Here, GaPPb₃.₉₈Ba₀.₀₂O₈ has an ML-estimated optical dielectric constant of 4.49.